Estimated by a model fitted to DFT

NaScO2(10-14) covered by PtGe2(010)
functional: ML-r2SCAN+rVV10
remark: this method failed a lab check: work of separation
work of interfacial separation: 0.5 J m⁻²

P63/mmc Hf2S(0001) on P63/mmc Na3As(10-10)
functional: ML-r2SCAN+rVV10
remark: this method failed a lab check: work of separation
work of interfacial separation: 1.3 J m⁻²

Pm-3m PdCu3(100) on P-3m1 PtTe2(0001)
functional: ML-r2SCAN+rVV10
work of interfacial separation: 1.6 J m⁻²

Xe(110) covered by RuSe2(100)
functional: ML-r2SCAN+rVV10
work of interfacial separation: 0.2 J m⁻²

CuGaSe2(101) covered by Cr3C2(101)
functional: ML-r2SCAN+rVV10
remark: this method failed a lab check: work of separation
work of interfacial separation: 2.1 J m⁻²

P4/nmm Ta2Se(001) on P4132 Ta3Al2C(100)
functional: ML-r2SCAN+rVV10
work of interfacial separation: 1.4 J m⁻²

R-3c PrAlO3(0001) on Pnma Sr2Ge(100)
functional: ML-r2SCAN+rVV10
work of interfacial separation: 1.1 J m⁻²

LiO(10-10) covered by PdTe(10-10)
functional: ML-r2SCAN+rVV10
remark: this method failed a lab check: work of separation
work of interfacial separation: 0.3 J m⁻²

AlP(110) covered by Ca4As2O(001)
functional: ML-r2SCAN+rVV10
work of interfacial separation: 0.7 J m⁻²

Sr4As2O(001) covered by ScB2(10-11)
functional: ML-r2SCAN+rVV10
remark: this method failed a lab check: work of separation
work of interfacial separation: 1.1 J m⁻²

Pm-3m SrHg(100) on Pm-3m VTc(110)
functional: ML-r2SCAN+rVV10
work of interfacial separation: 2.4 J m⁻²

CuAu(101) on VC(001) (rock salt structure)
functional: ML-r2SCAN+rVV10
remark: this method has passed no lab check, and failed one on pairs that react
work of separation (WoS): 2 J m⁻²